Rough figures, taken from calculations and perturbed at random

{"formula": "2H-WSe2", "case": "H-vacancy pair (H(i)–V(Se))", "xc": "approximate DFT-HSE06", "complex binding energy (positive if bound) for neutral pair from neutral constituents [eV]": 1.67}
{"formula": "diamond cubic Si", "sg": "Fd-3m", "case": "B on Si's site next to Ge on Si's site", "xc": "approximate DFT-HSE06", "complex binding energy (positive if bound) for (B(Si)-Ge(Si))⁻¹ from B(Si)⁻¹ + Ge(Si)⁰ [eV]": 0}
{"formula": "monoclinic HfO2", "sg": "P21/c", "case": "S on O's site next to Ta on Hf's site", "xc": "approximate DFT-HSE06", "remark": "a level of S_O–Ta_Hf may be missing", "complex binding energy (positive if bound) for EF at midgap [eV]": -0.05}
{"formula": "MgO", "case": "diffusion of O-site N via O vacancies, q=+1", "xc": "approximate DFT-HSE06", "ΔEm for 3D migration [eV]": 2.22}
{"formula": "α-quartz SiO2", "sg": "P3221", "case": "S on O's site next to interstitial K", "xc": "approximate DFT-HSE06", "remark": "the host may rearrange around S_O–K_i(-1); the host may rearrange around K_i(-1)", "complex binding energy (positive if bound) for (S(O)-K(i))⁻¹ from S(O)⁰ + K(i)⁻¹ [eV]": 0.76}
{"formula": "β-Ga2O3", "sg": "C2/m, monoclinic", "case": "Zr-S pair (ZrGa–SO)", "xc": "approximate DFT-HSE06", "complex binding energy (positive if bound) for neutral pair from neutral constituents [eV]": -0.46}
{"formula": "α-Al2O3", "case": "La-Hf pair (LaAl–HfAl)", "xc": "approximate DFT-HSE06", "complex binding energy (positive if bound) for (Hf(Al)-La(Al))⁰ from Hf(Al)⁰ + La(Al)⁰ [eV]": 0.28}
{"formula": "h-BN", "sg": "P63/mmc", "case": "B on N's site next to O on N's site", "xc": "approximate DFT-HSE06", "complex binding energy (positive if bound) for (B(N)-O(N))⁰ from B(N)⁻¹ + O(N)⁺¹ [eV]": 1.3}
{"formula": "AlAs", "case": "diffusion of Al-site Ge via Al vacancies, q=-2", "xc": "approximate DFT-r2SCAN", "ΔEm for 3D migration [eV]": 2.15}
{"formula": "Si3N4", "sg": "P63/m", "case": "Pt migration by the interstitial mechanism, β-phase, charge 0", "xc": "approximate DFT-r2SCAN", "E_mig along [0 0 1] [eV]": 0.36}
{"formula": "rutile GeO2", "case": "Hf hopping between interstitial positions, q=+2", "xc": "approximate DFT-HSE06", "remark": "At the lowest form or the saddle a carrier is only weakly bound, and spreads over much of the supercell", "migration energy in the (0 0 1) plane [eV]": 3.23}
{"formula": "4H-SiC", "case": "S-C pair (SC–CSi)", "xc": "approximate DFT-HSE06", "remark": "C_Si–S_C can rearrange into a lower defect", "complex binding energy (positive if bound) for (C(Si)-S(C))⁺¹ from C(Si)⁰ + S(C)⁺¹ [eV]": 2.39}